Machine-learning estimates, not calculations

We ran ML-predicted r2SCAN on the 0 state of diffusing Co interstitials in GaSb (F-43m) (zinc-blende) and found that its migration barrier is 0.23 eV. When diffusing Ru interstitials [+4] in 4H-SiC is calculated with estimated HSE06, the rate-limiting migration barrier is 3.22 eV. When C on Ni moving with a neighbouring V_Ni in NiSi (Pnma) (orthorhombic) is calculated with ML-estimated r2SCAN, the migration barrier is 2.04 eV. When Fe_int, q = +1 in SnO2 (rutile) is calculated with ML-estimated r2SCAN, the kinetic barrier to long-range diffusion is 0.23 eV. When As on the O site paired with a O vacancy, q = +1 in LiTaO3 (rhombohedral) is calculated with surrogate HSE06, the migration barrier is 2.57 eV. We ran ML-estimated r2SCAN on interstitial Sb diffusion in In2O3 (Ia-3) (bixbyite, charge +1) and found that its migration barrier is 1.11 eV. We ran estimated r2SCAN on Br substituting O and migrating via a O vacancy in charge state -1 in HfSiO4 (zircon-type) and found that its migration barrier is 4.31 eV. When the +3 state of interstitial Fe atoms in TiO2 (P42/mnm) (rutile) is calculated with estimated r2SCAN, the migration energy is 1.31 eV. We ran surrogate r2SCAN on As(i), q = +3 in C (diamond-cubic) and found that its kinetic barrier to long-range diffusion is 3.26 eV. We ran ML-r2SCAN on Te on O moving with a neighbouring V_O in the 0 charge state in polar orthorhombic HfO2 and found that its hopping barrier for long-range diffusion is 3.03 eV. We ran ML-estimated HSE06 on interstitially diffusing Mg, q = +2 in ZnTe (zinc-blende) and found that its migration enthalpy is 0.75 eV. We ran ML-predicted r2SCAN on the Ti interstitial, q = +2 in crystalline InGaZnO4, with Ga and Zn ordered in rows and found that its rate-limiting migration barrier is 1.1 eV. When N migration by the interstitial mechanism in Sc2O3 (Ia-3) (bixbyite, charge -1) is calculated with ML-predicted r2SCAN, the migration enthalpy is 1.54 eV. When Re substituting Pt and migrating via a Pt vacancy in Pt (fcc) is calculated with estimated r2SCAN, the long-range migration barrier is 1.69 eV. We ran ML-predicted r2SCAN on the Nb_Cd–V_Cd complex, q = 0 in CdTe (F-43m) (zinc-blende) and found that its energy barrier for diffusion (excluding formation) is 1.64 eV. We ran ML-predicted r2SCAN on interstitially diffusing Sb in charge state +3 in wurtzite AlN and found that its migration energy is 1.94 eV.